# Neural-network predictions (not simulated directly)

Calculations on the NiSi₂ (111)/ZrNCl monolayer junction with ML-r²SCAN+rVV10 with HSE06 band edges (remark: this method failed a lab check) yield an electron barrier of 0.25 eV.

With ML-r²SCAN+rVV10 with HSE06 band edges, we obtain for the Pb (110)/antimonene monolayer junction (remark: this method failed a lab check) an electron barrier of 0.64 eV.

With ML-r²SCAN+rVV10 with HSE06 band edges, we obtain for the Nb₂CS₂/WSSe monolayer (Se side down) junction (remark: this method failed a lab check) an electron barrier of 1.97 eV.

With ML-r²SCAN+rVV10 with HSE06 band edges, we obtain for the Sn (101)/PtTe₂ monolayer junction (remark: this method failed a lab check) an electron barrier of 0.70 eV.

Calculations on the Ti₂CCl₂/TiS₃ monolayer junction with ML-r²SCAN+rVV10 with HSE06 band edges (remark: this method failed a lab check) yield an electron barrier of 0.33 eV.

Calculations on monolayer BiOCl on CoSi2(111) with ML-r²SCAN+rVV10 with HSE06 band edges (remark: this method failed a lab check) yield an electron barrier of 0.24 eV.

With ML-r²SCAN+rVV10 with HSE06 band edges, we obtain for the Os (0001)/GaS monolayer junction (remark: this method failed a lab check) an electron barrier of 0.78 eV.

Calculations on the Al (111)/MoSi₂N₄ monolayer junction with ML-r²SCAN+rVV10 with HSE06 band edges (remark: this method failed a lab check) yield an electron barrier of 0.24 eV.

Calculations on monolayer PdS2 on RuO2(110) with ML-r²SCAN+rVV10 with HSE06 band edges (remark: this method failed a lab check) yield an electron barrier of 1.20 eV.

With ML-r²SCAN+rVV10 with HSE06 band edges, we obtain for the PtTe/SnO monolayer junction (remark: this method failed a lab check) an electron barrier of 2.38 eV.

Calculations on the Co (101̄0)/α-In₂Se₃ monolayer (octahedral In down) junction with ML-r²SCAN+rVV10 with HSE06 band edges (remark: this method failed a lab check) yield an electron barrier of -0.16 eV.

Calculations on the Sb (011̄2)/GaSe monolayer junction with ML-r²SCAN+rVV10 with HSE06 band edges (remark: this method failed a lab check) yield an electron barrier of 0.86 eV.

Calculations on the HfTe₂/PbI₂ monolayer junction with ML-r²SCAN+rVV10 with HSE06 band edges (remark: this method failed a lab check) yield an electron barrier of 0.64 eV.

With ML-r²SCAN+rVV10 with HSE06 band edges, we obtain for the V (110)/PtS₂ monolayer junction (remark: this method failed a lab check) an electron barrier of 1.86 eV.

Calculations on the Bi (0001)/SnS monolayer junction with ML-r²SCAN+rVV10 with HSE06 band edges (remark: this method failed a lab check) yield an electron barrier of 1.00 eV.

With ML-r²SCAN+rVV10 with HSE06 band edges, we obtain for the CuZn (110)/GeSe monolayer junction (remark: this method failed a lab check) an electron barrier of 0.97 eV.